Estimates, from a fitted model

compound | ML-estimated bulk modulus [gigapascals]
As₈Se₃ = 34.0
MnH₄TeN₂O₄ [Pccn, #56] = 27.0
Ba4P2O9 = 70
VTe₃ = 39.3
Yb₃Sb₇Cr₂ = 70
Ta₀.₁Pr₀.₉ = 33.1
LuCr₂Si₂ = 119
Hf6Te5 = 75
BaS3Ge = 30.0
Ca₀.₉Sr₀.₁O = 111
Zr3N8 [P63/m] = 152
Hf3Fe8 = 158
YB₅O₉ (yttrium pentaborate) = 139
Al₀.₂₁Fe₀.₇₉O₂H = 147
Tm₂CdSi₂ = 91
Pr₂W₀.₂Mo₁.₈C₃ = 144
KCdBr₃ = 20.2
CaGaH₅ = 29.9
La₀.₅Ga₀.₅Sb₂Au₀.₉₇ = 70
Lu2Sn3I6Br6 = 16.6
K₀.₁₅Cs₀.₈₅SnI₃ = 13.8
VMg3 = 55
Si₂BS [P6₃/mmc, #194] = 49.8
Cs4SnBr6 = 10.6